## MgSeO4 (space group Cmcm), F on O's site
ML-r2SCAN with HSE06 band edges results
remark: further charges may be stable
(0/-) thermodynamic transition level above the valence band edge: 2.83 eV